Estimated by a model fitted to DFT

Task: estimate the ML-hybrid DFT (HSE06) result for a missing Hf atom neighboring a Cr interstitial defect in o-hafnium(IV) oxide [Pca21].
Answer: binding energy of the complex (E_F at midgap, energy released on pairing) 4.08 eV